formula & theory & remark & electron barrier from the first layer into the second [eV] \\
\hline
LaScO3/CaZr0.75Ti0.25O3 on GdLuO3(001) & an ML model of a dielectric-dependent hybrid + SOC & this method failed a lab check & -1.7 \\